Estimates, from a fitted model

# ML-estimated total thermal conductivity [W/(cm K)]; ML-estimated formation energy [eV/atom]
Hg0.9Mg0.1Te, 0.008, -0.24
CuIn0.96Ga0.04Se2, 0.043, -0.52
Ge3RuP4, 0.09, -0.31
PrHPd3O4, 0.061, -1.49
LaMo4P12 (Im-3), 0.064, -0.57
WAg3I3O12, 0.0052, -0.73
FeCsSiO4, 0.029, -2.46
Hf0.03Sn0.97F2, 0.013, -2.37
Bi2Ca2S5, 0.011, -1.23
LuAgSe2, 0.010, -1.31
Li3SbS4, 0.037, -0.99
Rb9AlGa3IO10, 0.010, -2.05
NaO2Sb, 0.028, -1.68
HLiO4Se, 0.018, -1.27
CdMg3Li5CsTe7, 0.010, -1.07
Nd2Si2S7 (P41, no. 76), 0.009, -1.59